Surrogate-model predictions

Compound	Theory	Remark	Work of separation [J m⁻²]
tetragonal Nb<sub>5</sub>Si<sub>3</sub>(110) on a rhombohedral GaF<sub>3</sub>(01-12) substrate	ML-estimated r2SCAN+rVV10	this method failed a lab check: work of separation	1.94
film of Hf(0001) on AlN(11−20) (wurtzite type)	ML-estimated r2SCAN+rVV10	this method failed its lab check	2.72
β-PbF<sub>2</sub>(110) on a tetragonal InGaAs<sub>2</sub>(100) [zincblende (110)] substrate	ML-estimated r2SCAN+rVV10	-	0.81
fcc Au(110) on a hexagonal ScB<sub>2</sub>(11-20) substrate	ML-estimated r2SCAN+rVV10	-	3.07
P-3m1 Mg3Nb6O11(01-12) on Fm-3m PbF2(110)	ML-estimated r2SCAN+rVV10	-	1.81
monoclinic Ni<sub>3</sub>Sn<sub>4</sub>(001) on a hexagonal MnBi(10-10) substrate	ML-estimated r2SCAN+rVV10	-	1.25
orthorhombic Ti<sub>6</sub>Ge<sub>5</sub>(010) on a tetragonal TlAlF<sub>4</sub>(001) substrate	ML-estimated r2SCAN+rVV10	this method failed a lab check: work of separation	0.35
cubic HfB<sub>12</sub>(100) on a CsCl-type ThTe(110) substrate	ML-estimated r2SCAN+rVV10	-	2.9